ML-r²SCAN gives Ca7Y3O2 [Cmmm] a density of 2.74 g/cm³.
ML-r2SCAN+rVV10 gives LiNaPb2Br6 [R3] a density of 4.92 g/cm³.